Approximate values from a learned model for known or invented materials (not first-principles results).

ML-r2SCAN+rVV10 run on C12H14S2O6P2Zn in P-1 finished: electron effective mass mn* (density of states) = 6.3 m_e
ML-r2SCAN+rVV10 run on La3CdAlTe7 in P63 finished: electron effective mass mn* (density of states) = 1.66 m_e
ML-r2SCAN run on Ca2NbAl4InO12 in P-3 finished: electron effective mass mn* (density of states) = 6.9 m_e
ML-r2SCAN run on Cr3F8N8 in C2/m finished: electron effective mass mn* (density of states) = 9.6 m_e
ML-r2SCAN+rVV10 run on Ba4Be2ZnIn2Se11 in P-1 finished: electron effective mass mn* (density of states) = 2.23 m_e
ML-r2SCAN+U run on Cr3Li2Na4O24Re9 in R3m finished: electron effective mass mn* (density of states) = 7.3 m_e
ML-r2SCAN+rVV10 run on CuLaSrTe3 in P2_1/m finished: electron effective mass mn* (density of states) = 0.60 m_e
ML-r2SCAN run on Cs2O12Pu3Sc in C2 finished: electron effective mass mn* (density of states) = 5.5 m_e
ML-r2SCAN run on CaOSZn in P6_3mc finished: electron effective mass mn* (density of states) = 0.31 m_e
ML-r2SCAN+rVV10 run on CsNpTe2 in P63/mmc finished: electron effective mass mn* (density of states) = 0.71 m_e
ML-r2SCAN run on Ag3NbO4 in C2/c finished: electron effective mass mn* (density of states) = 0.93 m_e
ML-r2SCAN run on BaBi4NiO8 in R3m finished: electron effective mass mn* (density of states) = 0.82 m_e